Estimates for ideal, clean interfaces

Pm-3m HfRu(110) on P-3m1 CaMg2Bi2(0001) by ML-estimated r2SCAN+rVV10 (remark: this method failed a lab check: work of separation) => work of separation W_sep 1.79 J/m2
P4/mmm NbRu(111) on P6/mmm NbB2(10-11) by ML-estimated r2SCAN+rVV10 => work of separation W_sep 4.24 J/m2
hexagonal Nb2GaC(0001)/B2 ThTe(110) by ML-estimated r2SCAN+rVV10 => work of separation W_sep 2.89 J/m2
orthorhombic Te2SO7(010)/tetragonal ThOTe(001) by ML-estimated r2SCAN+rVV10 => work of separation W_sep 0.2 J/m2
NaCl-type NdTe(100)/tetragonal Zr9S2(001) by ML-estimated r2SCAN+rVV10 => work of separation W_sep 1.78 J/m2
Zr-terminated ZrB2(0001) with a V(110) overlayer by ML-estimated r2SCAN+rVV10 (remark: this method has passed no lab check, and failed one on pairs that react) => work of separation W_sep 4.44 J/m2
CsCl-type ErMg(100)/orthorhombic Ru5Si3(010) by ML-estimated r2SCAN+rVV10 => work of separation W_sep 3.93 J/m2
Sn(100) on YSi(010) (CrB structure) by ML-estimated r2SCAN+rVV10 (remark: this method has passed no lab check, and failed one on pairs that react) => work of separation W_sep 1.75 J/m2